These calculated values have been blurred a little, so none is exact.

What does approximate r2SCAN with HSE06 band edges give for the n-type barrier height of the 4H-SiC (0001)/TiRh3 interface (remark: this method failed its lab check)? 1.5 eV.
Next is the 6H-SiC (0001)/HfGe2 interface (remark: this method failed its lab check), where approximate r2SCAN with HSE06 band edges puts the n-type barrier height at 0.74 eV.
The predicted conduction-band offset ΔEc (B2Hf2O7 minus SiGe3) for SiGe3 covered by amorphous B2Hf2O7 (remark: a learned potential made the glass; this method failed its lab check), using approximate r2SCAN with hybrid band edges, is 3.0 eV.
What does approximate r2SCAN with HSE06 band edges give for the n-type barrier height of the InAlP2 (001)/ScCu2Ga interface (remark: this method failed its lab check)? 0.8 eV.
In the approximate r2SCAN with HSE06 band edges description of the ZnTe (110)/Na interface (remark: this method failed a lab check: a barrier's change between two contacts on one III–V crystal; this method failed a lab check: a barrier's change between two nitrides or other such compounds on Si or Ge), the n-type barrier height is about 0.26 eV.
The predicted n-type barrier height for single-layer PdSe2/ZrSiS (remark: this method failed a lab check: a barrier's change between two contacts, against spectra), using approximate r2SCAN+rVV10 with HSE06 band edges, is 1.08 eV.
Based on approximate r2SCAN with HSE06 band edges, the n-type barrier height for the Cd2SeTe (001)/Mo3Ga interface (remark: this method failed its lab check) is estimated at 0.36 eV.
